## Ag₃Al₂Be₆GaS₁₂ in C2/m, No. 12
ML-r²SCAN+rVV10 results
hole effective mass along the c axis: 1.8 m_e

## HgH₂₃C₁₈N₄Cl₃ in R3̄m, No. 166
ML-r²SCAN+rVV10 results
hole effective mass along the c axis: 2.0 m_e

## BeF₇GaPb in Immm, No. 71
ML-r2SCAN results
hole effective mass along the c axis: 4 m_e

## BiF3 in Cmcm
ML-r2SCAN results
hole effective mass along the c axis: 3 m_e